Surrogate-model predictions

orthorhombic Co2Si(101) on fcc Cu(110) / ML-predicted r²SCAN+rVV10 / ideal work of separation: 3.7 J m-2
tetragonal SnF4(001) on orthorhombic Sr3As4(110) / ML-predicted r²SCAN+rVV10 / ideal work of separation: 1.1 J m-2
Immm Na2PtO2(001) on F-43m SiC(100) / ML-predicted r²SCAN+rVV10 / ideal work of separation: 1.6 J m-2
cubic LaSb(100) on hexagonal TaS2(0001) / ML-predicted r²SCAN+rVV10 / ideal work of separation: 1 J m-2
D03 Fe3Al(110) on α-Pt2Si(112) / ML-predicted r²SCAN+rVV10 / ideal work of separation: 4.2 J m-2
orthorhombic Zr3AlN(001) on α-CdP2(110) / ML-predicted r²SCAN+rVV10 (remark: this method failed a lab check: work of separation) / ideal work of separation: 2.1 J m-2
hexagonal Ti5Si3(10-10) on orthorhombic LiB3O5(100) / ML-predicted r²SCAN+rVV10 (remark: this method failed a lab check: work of separation) / ideal work of separation: 1.4 J m-2
cubic LaMg2(111) on NaTl-type LiGa(100) / ML-predicted r²SCAN+rVV10 / ideal work of separation: 1.7 J m-2
monoclinic TaSe3(10-1) on orthorhombic V3B4(110) / ML-predicted r²SCAN+rVV10 / ideal work of separation: 1 J m-2
cubic HfO2(110) on cubic CdSe(110) / ML-predicted r²SCAN+rVV10 / ideal work of separation: 0.7 J m-2
cubic SrMg(111) on hexagonal Hf(10-11) / ML-predicted r²SCAN+rVV10 / ideal work of separation: 2.1 J m-2
L12 NbRh3(100) on β-Mg2V2O7(001) / ML-predicted r²SCAN+rVV10 (remark: this method failed a lab check: work of separation) / ideal work of separation: 1.9 J m-2
P63/mmc NiSb(10-11) on Ccce AuSn4(001) / ML-predicted r²SCAN+rVV10 / ideal work of separation: 1.9 J m-2
tetragonal CoSn2(100) on fcc Co(111) / ML-predicted r²SCAN+rVV10 / ideal work of separation: 2.2 J m-2
Im-3m Na(110) on Pm-3m ErMg(110) / ML-predicted r²SCAN+rVV10 / ideal work of separation: 0.9 J m-2
monoclinic CoGe(001) on cubic CsPbBr3(100) / ML-predicted r²SCAN+rVV10 (remark: this method failed a lab check: work of separation) / ideal work of separation: 1.2 J m-2
cubic TiC(100) on cubic ScAuSn(100) / ML-predicted r²SCAN+rVV10 (remark: this method failed a lab check: work of separation) / ideal work of separation: 1.4 J m-2
tetragonal MnIr(112) on tetragonal SnO2(100) / ML-predicted r²SCAN+rVV10 (remark: this method failed a lab check: work of separation) / ideal work of separation: 2 J m-2
tetragonal Ta2Si(101) on emplectite BiCuS2(001) / ML-predicted r²SCAN+rVV10 (remark: this method failed a lab check: work of separation) / ideal work of separation: 2.6 J m-2
Fm-3m Au(100) on Pnma ZrPtGe(101) / ML-predicted r²SCAN+rVV10 / ideal work of separation: 2.6 J m-2
Pm-3m YZn(110) on Pm-3m TiRu(110) / ML-predicted r²SCAN+rVV10 / ideal work of separation: 3.4 J m-2
monoclinic CuAl(001) on trigonal Sb2Te(0001) / ML-predicted r²SCAN+rVV10 / ideal work of separation: 1.1 J m-2
fcc Cu(100) on antifluorite K2S(111) / ML-predicted r²SCAN+rVV10 (remark: this method failed a lab check: work of separation) / ideal work of separation: 0.4 J m-2
La(111) on Y-ended YB2(0001) (aluminium diboride structure) / ML-predicted r²SCAN+rVV10 (remark: this method has passed no lab check, and failed one on pairs that react) / ideal work of separation: 1.7 J m-2
Fm-3m Pt(111) on Pm-3m NbO(110) / ML-predicted r²SCAN+rVV10 / ideal work of separation: 3.4 J m-2
cubic LaRu2(111) on trigonal MgI2(0001) / ML-predicted r²SCAN+rVV10 (remark: this method failed a lab check: work of separation) / ideal work of separation: 0.5 J m-2
Pd(001) deposited on TaSi2(11−21) / ML-predicted r²SCAN+rVV10 (remark: this method has passed no lab check, and failed one on pairs that react) / ideal work of separation: 4.4 J m-2
tetragonal Hf2Si(001) on cubic YSe(100) / ML-predicted r²SCAN+rVV10 / ideal work of separation: 1.9 J m-2
tetragonal Ba2CaWO6(101) on cubic MgAl2O4(111) / ML-predicted r²SCAN+rVV10 / ideal work of separation: 3.5 J m-2
Fm-3m NbN(100) on F-43m InAs(110) / ML-predicted r²SCAN+rVV10 (remark: this method failed a lab check: work of separation) / ideal work of separation: 1 J m-2
MAX-phase Zr2InN(0001) on cubic Cs2TeBr6(111) / ML-predicted r²SCAN+rVV10 (remark: this method failed a lab check: work of separation) / ideal work of separation: 2 J m-2
cubic YbHg(110) on fcc Au(111) / ML-predicted r²SCAN+rVV10 / ideal work of separation: 2.5 J m-2